Learned estimates of DFT results for materials that may not exist (not first-principles results):

ML-r²SCAN and r²SCAN+rVV10 run on PdGeO4 (space group Cmc21) finished: static dielectric constant κ = 12.8
ML-DFT (r2SCAN) run on SrYO(BO₃) (space group #62) finished: static dielectric constant κ = 10.5
ML-r²SCAN and r²SCAN+rVV10 run on B₆H₁₀ (space group #14) finished: static dielectric constant κ = 3.74
ML-DFT (r2SCAN) run on RbNaSmTaO₅ (space group #129) finished: static dielectric constant κ = 11.8